Task: estimate the ML-r2SCAN result for Ca₂KO₃ (P1̄, #2).
Answer: electronic permittivity 3.14

Task: estimate the ML-r2SCAN+rVV10 with HSE06 band edges result for a ReO3-type ScF₃(100)/cubic ZnS(110) junction.
Answer: valence offset (film less substrate) -4.69 eV

Q: What does ML-r2SCAN give for Hf₃MoAs₄ (Pm3̄m, #221)?
A: The shear modulus is 62 GPa.

Q: What does ML-r2SCAN+rVV10 give for glassy hafnium zirconium strontium oxide (Hf₀.₇₂Zr₀.₂Sr₀.₀₈O₁.₉₂) (remark: a learned potential made the glass)?
A: The density is 8.24 g/cm³.